NiNb4ScGe6 (space group R3m) was studied in ML-r2SCAN, where its enthalpy of formation equals -0.48 eV atom⁻¹.

Within ML-r2SCAN, Mo7HfBa24O48 (space group P1) is found to have a hole effective mass of 14.9 m₀.